{"formula": "ZrNi3 on β-Ga2O3(001)", "xc": "ML-DFT-r2SCAN", "specific interfacial energy [J m-2]": -0.31}
{"formula": "ErPt₃ on top of Si(001), with Ga segregation", "xc": "ML-r2SCAN with HSE06 band edges", "remark": "this method failed a lab check; 4f levels left out", "φBn [eV]": 0.61}